Values estimated by a neural network (not simulated directly)

ML-r²SCAN run on Al7 Y3 Zn4 (space group C2/m, No. 12) finished: permittivity at 633 nm (ε2) = 29
ML-r2SCAN+rVV10 run on Rb2 S7 Sb4 (space group C2/c, No. 15) finished: volume = 29 Å³ per atom
ML-r²SCAN run on Mn3 Ru8 Sc1 (space group R3m, No. 160) finished: transverse sound speed = 2.8 km/s
ML-r2SCAN+rVV10 run on BeSnBi2 (space group R-3m) finished: estimated band gap with spin-orbit coupling = 0.0 eV